crystal, symmetry, functional, hole effective mass mp* [mₑ]
YAl3F12 (yttrium aluminum fluoride), P3_112, ML-r2SCAN+rVV10, 19.4
Ba2Ho4Mn2S5Te5, Cm, ML-r2SCAN, 1.34
Rb2Y2Se3S, I4/m, ML-r2SCAN+rVV10, 0.84
AsBe2H2Rb, Cmcm, ML-r2SCAN, 0.98
ordered TiBr0.5Cl1.5, Pmn2_1, ML-r2SCAN+U+rVV10, 11.4
C15H21BrO, P21, ML-r2SCAN+rVV10, 10.9
BrF8K2LaSbTl, Pm, ML-r2SCAN, 3.9
C8H14N4O6P2, P-1, ML-r2SCAN+rVV10, 8.4
Li2PbS4Si, I-42m, ML-r2SCAN, 0.64
ordered VI1.5Br1.5, Pm, ML-r2SCAN+U+rVV10, 2.39
C16ClNO4Rb14, P-1, ML-r2SCAN+rVV10, 10.8
Al3HgLiO12Si3, P-1, ML-r2SCAN, 7.4